Properties predicted by machine learning for known or invented materials

ML-r²SCAN run on Nb5Au4Zn [P4/mmm] finished: electronic DOS at the Fermi energy = 0.668 per eV per atom
ML-r²SCAN run on V6Ti7 [C2/m, No. 12] finished: electronic DOS at the Fermi energy = 1.23 per eV per atom
ML-r²SCAN run on Ba8PtY4 [Pmm2, No. 25] finished: electronic DOS at the Fermi energy = 0.83 per eV per atom
ML-r²SCAN run on MoNb3Zr2 [R-3m, No. 166] finished: electronic DOS at the Fermi energy = 1.28 per eV per atom
ML-r²SCAN run on Ir2Co6NbTi3La2 [P42/mnm, No. 136] finished: electronic DOS at the Fermi energy = 0.537 per eV per atom
ML-r²SCAN run on Mg3MoRh4 [Pmmm] finished: electronic DOS at the Fermi energy = 0.444 per eV per atom
ML-r²SCAN run on In3Ag3Mg [R-3, No. 148] finished: electronic DOS at the Fermi energy = 0.228 per eV per atom
ML-r²SCAN run on CoCr2Ir3 [C2/m] finished: electronic DOS at the Fermi energy = 0.78 per eV per atom
ML-r²SCAN+rVV10 run on Hg10Ag5Ga5Se12S8 [I-42m, No. 121] finished: electronic DOS at the Fermi energy = 0.0074 per eV per atom
ML-r²SCAN run on Al2Au4Ba3 [C2, No. 5] finished: electronic DOS at the Fermi energy = 0.576 per eV per atom
ML-r²SCAN run on Pt6Ag3Zn9Nb8 [P-4m2, No. 115] finished: electronic DOS at the Fermi energy = 0.385 per eV per atom
ML-r²SCAN run on Co2DySiGe [P4/nmm, No. 129] finished: electronic DOS at the Fermi energy = 0.661 per eV per atom
ML-r²SCAN run on Pt2Fe3Ge [Cmmm, No. 65] finished: electronic DOS at the Fermi energy = 0.568 per eV per atom
ML-r²SCAN run on ZnRh5Be2B2 [P4/mbm, No. 127] finished: electronic DOS at the Fermi energy = 0.299 per eV per atom
ML-r²SCAN+rVV10 run on RuNd4S3 [Pm-3m, No. 221] finished: electronic DOS at the Fermi energy = 0.567 per eV per atom
ML-r²SCAN run on Ir2Ni2Be12Ti [C2/m, No. 12] finished: electronic DOS at the Fermi energy = 0.302 per eV per atom
ML-r²SCAN run on Rh3NiCu4Ga [R-3m, No. 166] finished: electronic DOS at the Fermi energy = 0.713 per eV per atom
ML-r²SCAN run on Pd5CoHf6 [P3, No. 143] finished: electronic DOS at the Fermi energy = 0.706 per eV per atom
ML-r²SCAN run on MgFeSc [Imma, No. 74] finished: electronic DOS at the Fermi energy = 0.81 per eV per atom
ML-r²SCAN run on Sr7Ag2P2Pd2Pt [C2/m, No. 12] finished: electronic DOS at the Fermi energy = 0.305 per eV per atom
ML-r²SCAN run on Zn2Ni4V [Amm2, No. 38] finished: electronic DOS at the Fermi energy = 0.641 per eV per atom
ML-r²SCAN run on AlMgLa2 [P4nc, No. 104] finished: electronic DOS at the Fermi energy = 0.698 per eV per atom
ML-r²SCAN run on IrCa2P2 [P4/mbm, No. 127] finished: electronic DOS at the Fermi energy = 0.381 per eV per atom
ML-r²SCAN run on RuNiMnSb [F-43m, No. 216] finished: electronic DOS at the Fermi energy = 0.562 per eV per atom